Output of a DFT surrogate:

ML-r2SCAN+rVV10 run on GeSnO3 in P21/m, (011) surface, from the bulk band edges finished: ionization energy = 5.8 eV
ML-HSE06 with spin–orbit coupling run on Si0.8125Ge0.1875/Si0.4375Ge0.5625 on In0.325Ga0.675As(110) (remark: this method failed a lab check) finished: hole barrier from the first layer into the second = -0.2 eV
ML-r2SCAN run on Mn2CaC in Immm, (001) surface finished: adsorption energy of F by r2SCAN = -3.0 eV
ML-r2SCAN on a learned potential's paths run on Fe4RhPd in P3m1, V(Pd) migration, path: the easiest finished: migration barrier = 1.2 eV